Surrogate-model predictions (not simulated directly).

Task: estimate the ML-r2SCAN+rVV10 with HSE06 band edges result for Gd3GaO6(110) (Cmc21) on CdS(11-20) (P63mc) (remark: 4f levels left out).
Answer: valence band offset ΔEv (positive if lower in CdS) -0.67 eV

Task: estimate the ML-r²SCAN result for a single ruthenium impurity atom in face-centered cubic Rh.
Answer: solution energy E_sol (elemental solute reference) 0.11 eV

Task: estimate the ML-r2SCAN+rVV10 result for melt-quenched amorphous AlSiZrON (27.8 at.% Al, 8.5 at.% Si, 6.4 at.% Zr, 28.6 at.% O and 28.6 at.% N) (remark: a learned potential made the glass).
Answer: density 3.54 g cm⁻³

Task: estimate the ML-r2SCAN, quasi-harmonic to first order result for tetragonal ordered Mg0.5Zn0.5Br2 (space group I41cd).
Answer: average linear CTE at 300 K (r2SCAN) 25.3 ppm/K